Estimated by a model fitted to DFT

formula  system  method  result
polar orthorhombic HfO2  Sn substituting for Hf immediately neighbouring a vacant Hf site  ML-estimated HSE06  binding energy (positive if they attract) (Sn_Hf(0) + v_Hf(-1) → Sn_Hf–v_Hf(-1)) 0.26 eV
α-Al2O3  nearest-neighbour pair of one Ca atom in place of a host Al atom and the Li interstitial  estimated HSE06  reaction energy gain for Ca_Al(-1) + Li_i(-1) → Ca_Al–Li_i(-2) 0.18 eV